Learned estimates of DFT results for known or invented materials

Q: What does ML-DFT (r2SCAN) give for tetragonal Mg12Zn2Ga5Ir5 [P4mm]?
A: The ħω_p is 4.12 eV.